Mg₂Cd₃SeS₄(1110) surface in I4̄m2, from the bulk band edges by ML-HSE06 => valence band maximum below the vacuum level 6.7 eV
Rb2YNpO6 in Fm-3m, (110) surface, from the bulk band edges by ML-HSE06 => valence band maximum below the vacuum level 7.0 eV
K2Sc2TeS6 in C2/m, (20-1) surface, from the bulk band edges by ML-HSE06 => valence band maximum below the vacuum level 5.1 eV
C6H8Br2O2S in P-1, (012) surface, from the bulk band edges by ML-HSE06 => valence band maximum below the vacuum level 6.7 eV
Sr₂ZnHfSe₅(010) surface in Cmc2₁, from the bulk band edges by ML-HSE06 => valence band maximum below the vacuum level 6.4 eV
molybdenum oxytrifluoride(110) surface in P2₁2₁2₁, from the bulk band edges by ML-r2SCAN+U => valence band maximum below the vacuum level 7.9 eV
LiCrO2 in R-3m, (11-23) surface, from the bulk band edges by ML-r2SCAN => valence band maximum below the vacuum level 4.6 eV
MgMnAl₂O₆(112̄0) surface in R3, from the bulk band edges by ML-HSE06 => valence band maximum below the vacuum level 8.7 eV